Estimates, from a fitted model

orthorhombic SrSnN2 [Pna2_1]'s room-temperature ML-estimated Debye temperature is 360 K.
Zr2Ni0.51Fe0.49's room-temperature ML-estimated Debye temperature is 250 K.
Mo5P0.66B2.34's room-temperature ML-estimated Debye temperature is 510 K.
Zr2Al0.55Sb0.45C's room-temperature ML-estimated Debye temperature is 430 K.
PNi2As2's room-temperature ML-estimated Debye temperature is 340 K.
La3YAl5H7's room-temperature ML-estimated Debye temperature is 450 K.
Ca3PbF2's room-temperature ML-estimated Debye temperature is 220 K.
Pd5I2Cl's room-temperature ML-estimated Debye temperature is 160 K.
Rb2AgBi0.1P0.9Br6's room-temperature ML-estimated Debye temperature is 140 K.
NaBi(SO4)2's room-temperature ML-estimated Debye temperature is 420 K.
Lu2HfCu's room-temperature ML-estimated Debye temperature is 210 K.
Re6.96Gd0.04B3's room-temperature ML-estimated Debye temperature is 410 K.